ML-r2SCAN predicts that TiNb3C4 in Cmmm has a stiffness coefficient c33 of 573 GPa. ML-r2SCAN+rVV10 gives HfWO5 in Aea2, orthorhombic a density-of-states mass of conduction electrons of 1.6 m_0.